Bi2NiY6 (space group P-62m, No. 189), neutral missing Bi atom, Bi-rich conditions
functional: ML-DFT (r2SCAN)
energy of formation: 3.89 eV

Zn3AuTh2 (space group Fmmm, No. 69), neutral missing Zn atom, Zn-rich conditions
functional: ML-DFT (r2SCAN)
energy of formation: 1.38 eV